Output of a DFT surrogate (not simulated directly)

[ML-r²SCAN+rVV10 with HSE06 band edges] Pm-3m PrMg(110) on P63/mmc MoS2(0001), fit 2 (remark: this method failed a lab check; 4f levels left out): electron barrier height = 0.49 eV
[ML-r²SCAN+rVV10 with HSE06 band edges] ScSb (100) [Fm-3m] contact on Xe (111) [Fm-3m] (remark: this method failed a lab check): electron barrier height = 2.95 eV
[ML-r²SCAN+rVV10 with HSE06 band edges] ThP (100) [Fm-3m] contact on Ga2O3 (0001) [R-3c] (remark: this method failed a lab check): electron barrier height = 0.32 eV
[ML-r²SCAN+rVV10 with HSE06 band edges] V (110) [Im-3m] contact on ZnSnAs2 (100) [I-42d] (remark: this method failed a lab check): electron barrier height = 0.31 eV
[ML-r²SCAN+rVV10 with HSE06 band edges] TiAl (110) [P4/mmm] contact on BaGeO3 (001) [P212121] (remark: this method failed a lab check): electron barrier height = 0.29 eV
[ML-r²SCAN+rVV10 with HSE06 band edges] Pb (110) [Fm-3m] contact on Mg4Nb2O9 (0001) [P-3c1] (remark: this method failed a lab check): electron barrier height = 1.71 eV
[ML-r²SCAN+rVV10 with HSE06 band edges] NbB (001) [Cmcm] contact on UO2F2 (0001) [R-3m] (remark: this method failed a lab check): electron barrier height = 0.72 eV
[ML-r²SCAN+rVV10 with HSE06 band edges] TbHg (110) [Pm-3m] contact on HfSiO4 (101) [I41/amd] (remark: this method failed a lab check; 4f levels left out): electron barrier height = 2.22 eV